These notes report only estimates from a machine-learned model of what the named methods would give, not calculations or measurements. Some random noise has been added.

Estimated E_bind for neutral defects (positive = bound) for the (Oᵢ + Scᵢ) complex in cuprite Cu₂O (estimated HSE06 hybrid DFT): about 2.46 eV.
Q: What is the estimated HSE06 hybrid DFT binding energy for neutral defects (> 0 is attractive) for the (Ba(Ga) + Taᵢ) complex in beta-Ga₂O₃? A: about 3.9 eV.
[estimated HSE06 hybrid DFT] The pair binding energy (positive means attraction) for neutral defects for a vacancy of O next to Sb on O's site in HfZrO4 (Pc, an ordered alloy) is about 3.1 eV.
Evaluating the segregation energy (negative when the best interface site is more stable than a site inside the semiconductor) for one Ge atom in place of a host Si atom located at the Si (110)/SrGe boundary (remark: an idealized interface) with estimated r2SCAN meta-GGA gives about -0.19 eV.
The estimated r2SCAN meta-GGA functional places the interfacial work of separation (both surfaces relaxed, impurity retained by the one that binds it more strongly) for the CuAu (101)/Ti-terminated TiB2 (0001) junction incorporating Cl impurities at 9.5e14 cm⁻² (remark: not checked against measurements) at 0.06 J/m².
Estimated r2SCAN meta-GGA predicts the dopant segregation energy for interstitial vanadium at the interface between BaSi6 and Si (001) (remark: an idealized interface) to be about -1.2 eV.
The table lists the estimated r2SCAN+rVV10 relaxed separation energy per unit area for Au (111) on Ni2Si (210) with 4.0 atoms of S per square nanometre between them (remark: this method has passed no lab check, and failed one on pairs that react) as 1.4 J/m².
For a nearest-neighbor C_Ge–Coᵢ pair in Ge, we find the estimated HSE06 hybrid DFT binding energy of the complex for neutral defects (positive if bound) to be about 0.6 eV.
Using estimated r2SCAN meta-GGA, we find that the dopant segregation energy for interstitial vanadium at the plane of contact between K and Si (001) (remark: an idealized interface) is -1.35 eV.
For reference, the estimated HSE06 hybrid DFT binding energy of the complex (neutral pair from neutral constituents, > 0 is attractive) for Al on Si's site next to Se on O's site in HfSiO4 (I41/amd) is 0.78 eV.
The predicted segregation energy per atom (most stable interface position minus a position inside the semiconductor) for the H_i defect at the junction of RhSi (FeSi type) and Ge (001) (remark: an idealized interface), using estimated r2SCAN meta-GGA, is -1.0 eV.
For the interstitial binding energy (relative to the existing neutral cluster and a distant neutral interstitial, positive if bound) for the complex formed when one Cl atom in an interstitial position joins the vacancy-centred In4V cluster in Ge, the estimated HSE06 hybrid DFT value is about 3.97 eV.
Density functional theory with estimated HSE06 hybrid DFT puts the trapping energy (energy released when the neutral cluster binds one more neutral interstitial) for the W_i defect bound to the Sb3V cluster in α-germanium at about 1.8 eV.
The estimated HSE06 hybrid DFT data give the E_bind (neutral defects, positive means attraction) for the (In_Sc + Co_i) complex in cubic Sc2O3 as 0.8 eV.
For a system consisting of Li at a site normally held by W immediately neighbouring a single Cu adatom in ML WS2, the estimated HSE06 hybrid DFT neutral-state binding energy is 2.5 eV.
For vanadium on Si's site next to interstitial Cu in diamond cubic Si (Fd-3m), estimated HSE06 hybrid DFT gives the complex binding energy (neutral defects, isolated defects minus complex) as about 1.0 eV.
Modelling As on O's site next to Br on O's site in anatase TiO2 (I41/amd) with estimated HSE06 hybrid DFT, one finds that the pairing energy (neutral pair from neutral constituents, energy cost of separating the pair) is 2.6 eV.
This section concerns the Rh (001)/SnO2 (110) junction incorporating an amount of Mg equivalent to 3/4 ML (remark: not checked against measurements), whose relaxed separation work in estimated r2SCAN meta-GGA is about 1.81 J/m².
